According to ML-r2SCAN with HSE06 band edges, a Rh$_{Ge}$ center in Be$_2$Ge$_2$As$_3$P [C2] (Δμ at the growth limit of lowest defect ΔH$_f$) (remark: further charges may be stable) has an energy of defect formation with the Fermi level at the gap centre of 2.2 eV.

According to ML-r2SCAN with HSE06 band edges, a H$_{i}$ center in CuAu-ordered CuAlS$_2$ (Δμ at the growth limit of lowest defect ΔH$_f$) (remark: further charges may be stable) has an energy of defect formation with the Fermi level at the gap centre of 1.8 eV.

At the ML model of the study of a defect (r2SCAN, against HSE06's band edges) level, a Cu$_{Mg}$ center in ordered Mg$_{0.25}$Zn$_{0.75}$Se [P$\bar{4}$3m] (remark: further charges may be stable) shows an energy of formation of the defect with the Fermi energy at the gap centre, in the growth limit that favours it of 0.2 eV.

According to ML-r2SCAN with HSE06 band edges, a Ti$_{N}$ center in Ba$_2$Si$_5$N$_8$ [Pmn2$_1$] (Δμ at the growth limit of lowest defect ΔH$_f$) (remark: further charges may be stable) has an energy of defect formation with the Fermi level at the gap centre of 4.6 eV.

According to an ML model of the study of a defect (r2SCAN, against HSE06's band edges, with one trapped carrier's self-interaction removed), a H$_{i}$ center in MgGeO$_3$ [R$\bar{3}$] (remark: further charges may be stable) has an energy of formation of the defect with the Fermi energy at the gap centre, in the growth limit that favours it of 0.8 eV.

At the ML model of the study of a defect (r2SCAN, against HSE06's band edges) level, an In$_{Si}$ center in MgCdSi$_2$P$_4$ [I$\bar{4}$] (remark: further charges may be stable) shows an energy of formation of the defect with the Fermi energy at the gap centre, in the growth limit that favours it of 0.8 eV.

At the ML-r2SCAN+rVV10 with HSE06 band edges level, an iron substitutional on magnesium in Cu₂MgSiTe₃S [Cm, monoclinic] (Δμ at the growth limit of lowest defect ΔHf) (remark: further charges may be stable) shows an energy of defect formation with the Fermi level at the gap centre of 0.5 eV.

At the ML model of the study of a defect (r2SCAN+rVV10, against HSE06's band edges) level, a H$_{i}$ center in silver vanadium telluride Ag$_3$VTe$_4$ [P$\bar{4}$3m] (remark: further charges may be stable) shows an energy of formation of the defect with the Fermi energy at the gap centre, in the growth limit that favours it of 1.5 eV.

According to an ML model of the study of a defect (r2SCAN, against HSE06's band edges), Al on Si's site in Mg2SiO4 [Pnma] (remark: further charges may be stable) has an energy of formation of the defect with the Fermi energy at the gap centre, in the growth limit that favours it of 0.4 eV.

At the ML-r2SCAN with HSE06 band edges level, a V$_{Co}$ center in CoSbS$_3$ [Pnma] (Δμ at the growth limit of lowest defect ΔH$_f$) (remark: further charges may be stable) shows an energy of defect formation with the Fermi level at the gap centre of 1.4 eV.

At the ML-r2SCAN+rVV10 with HSE06 band edges level, Si on Ga's site in Ga2SbAs [I-42d] (in the growth that favours it most) (remark: further charges may be stable) shows an energy of defect formation with the Fermi level at the gap centre of 0.7 eV.

According to ML-r2SCAN+rVV10 with HSE06 band edges, N on O's site in ZrO2 [C2/c] (in the growth that favours it most) (remark: further charges may be stable) has an energy of defect formation with the Fermi level at the gap centre of 1.8 eV.

According to an ML model of the study of a defect (r2SCAN, against HSE06's band edges), a Mg$_{Cu}$ center in TlRbCu$_2$PoS [Pmmn] (remark: further charges may be stable) has an energy of formation of the defect with the Fermi energy at the gap centre, in the growth limit that favours it of 1.5 eV.

At the ML-r2SCAN+rVV10 with HSE06 band edges level, a Cl$_{Te}$ center in barium scandium telluride BaSc$_2$Te$_4$ [Pnma] (Δμ at the growth limit of lowest defect ΔH$_f$) (remark: further charges may be stable) shows an energy of defect formation with the Fermi level at the gap centre of 0.2 eV.

According to ML-r2SCAN+rVV10 with HSE06 band edges, Ge on Mo's site in MoSeS [P-3m1] (in the growth that favours it most) (remark: further charges may be stable) has an energy of defect formation with the Fermi level at the gap centre of 2.7 eV.

At the ML-r2SCAN with HSE06 band edges level, a S$_{N}$ center in lithium beryllium nitride LiBeN [P2$_1$/c] (Δμ at the growth limit of lowest defect ΔH$_f$) (remark: further charges may be stable) shows an energy of defect formation with the Fermi level at the gap centre of 2.0 eV.

At the ML-r2SCAN+rVV10 with HSE06 band edges level, an As$_{Se}$ center in CdIn$_4$P$_4$Se [R3m] (Δμ at the growth limit of lowest defect ΔH$_f$) (remark: further charges may be stable) shows an energy of defect formation with the Fermi level at the gap centre of 0.6 eV.

According to ML-r2SCAN+rVV10 with HSE06 band edges, a Dy$_{Sr}$ center in orthorhombic inverse perovskite Sr$_3$SiO (Δμ at the growth limit of lowest defect ΔH$_f$) (remark: further charges may be stable) has an energy of defect formation with the Fermi level at the gap centre of 0.4 eV.

According to ML-r2SCAN with HSE06 band edges, a W$_{Ta}$ center in rubidium tantalum oxide RbTaO$_3$ [C2/m] (Δμ at the growth limit of lowest defect ΔH$_f$) (remark: further charges may be stable) has an energy of defect formation with the Fermi level at the gap centre of -0.2 eV.

According to an ML model of the study of a defect (r2SCAN+rVV10, against HSE06's band edges, with one trapped carrier's self-interaction removed), Na on Zn's site in MgCd2ZnSe4 [I-4] (remark: further charges may be stable) has an energy of formation of the defect with the Fermi energy at the gap centre, in the growth limit that favours it of 0.7 eV.

At the ML model of the study of a defect (r2SCAN, against HSE06's band edges) level, a Sn$_{S}$ center in CuAlP$_2$S$_6$ [R3] (remark: further charges may be stable) shows an energy of formation of the defect with the Fermi energy at the gap centre, in the growth limit that favours it of 2.5 eV.

According to ML-r2SCAN with HSE06 band edges, Tb on Ba's site in Ba31YO31N [R3m] (in the growth that favours it most) (remark: further charges may be stable) has an energy of defect formation with the Fermi level at the gap centre of -0.5 eV.

At the ML model of the study of a defect (r2SCAN+rVV10, against HSE06's band edges) level, a Na$_{Ca}$ center in CaAgSF [Pccm] (remark: further charges may be stable) shows an energy of formation of the defect with the Fermi energy at the gap centre, in the growth limit that favours it of -0.3 eV.

At the ML-r2SCAN+rVV10 with HSE06 band edges level, N on As's site in Ga4PAs3 [P-43m] (in the growth that favours it most) (remark: further charges may be stable) shows an energy of defect formation with the Fermi level at the gap centre of 1.6 eV.